formula	space group	theory	remark	result
As2 Hf3	No. 62	ML-r2SCAN meta-GGA	-	mean sound speed 2.78 km/s
Mg2 Sr1 Y1	No. 123	ML-r2SCAN meta-GGA	-	sunlight absorbed by an opaque piece 41.1 %
NaCrP2S7	P21/c	ML-r²SCAN+U	-	density 2.40 g/cm³
Mn4 Ni1 Pr2	No. 62	ML-r2SCAN meta-GGA	-	volume 19.7 Å³ per atom
Ca6 N2 Sb1	No. 6	ML-r²SCAN+rVV10	-	vibrational free energy (298 K) -8 meV/atom
Cs1 S6 Ta1 Ti2	No. 188	ML-r2SCAN meta-GGA	-	states at Fermi level 0.432 per eV per atom
Ag1 Fe4 Ti5	No. 123	ML-r2SCAN meta-GGA	-	resistivity times mean free path along worst axis 32.7 ×10⁻¹⁶ Ω m²
amorphous S49Sn51	-	ML-r²SCAN+rVV10	a learned potential made the glass	mean bond length 2.566 Å